Approximate values: calculated results with some random noise added.

[approximate r2SCAN] The dopant energy on the Ge sublattice deep inside Si₀.₇₅Ge₀.₂₅, relative to the primary interface site for N substituting for Ge or Si at the Si₀.₇₅Ge₀.₂₅/Si(001) heterointerface (2D concentration of 1.69×10¹⁴ atoms per cm²) (remark: another sort of site lies lower; the alloy is an ordered stand-in; a nearly equal site gives another shift) is about 0.01 eV.
For substitutional Sb on the Si site at the GaP/Si(001) interface (2D concentration of 1.69×10¹⁴ atoms per cm²), the ΔE vs. main interface site (Si site, Si interior) at the approximate HSE06 level of theory is 0.0 eV.
The approximate r2SCAN number for the ΔE (interface interstitial minus main interface site) of Cu_i at the Si₀.₅Ge₀.₅/Si(111) heterointerface (2D concentration of 1.95×10¹⁴ atoms per cm²) (remark: another sort of site lies lower; the alloy is an ordered stand-in) is 0.01 eV.
The total energy with the impurity replacing Si in the first atomic layer of Si minus that with it at the main interface site for Mg substituting for Ge or Si at the Si₀.₇₅Ge₀.₂₅/Si(110) heterointerface (2D concentration of 1.19×10¹⁴ atoms per cm²) (remark: another sort of site lies lower; the alloy is an ordered stand-in), according to approximate r2SCAN, is about -0.01 eV.
For a system consisting of Fe in place of Al, Ga or In at the interface of In0.5Al0.5As on In0.5Ga0.5As(001) (1.44×10¹⁴ per cm²), the approximate r2SCAN total energy with the impurity replacing Ga in the fourth atomic layer of In₀.₅Ga₀.₅As minus that with it at the main interface site is about 0.01 eV.
Approximate r2SCAN puts the interstitial site energy in the bulk-like region of GaP, referenced to the main interfacial site for Cl as an interstitial at the interface of GaP on Si(001) (1.69×10¹⁴ per cm²) at 0.7 eV.
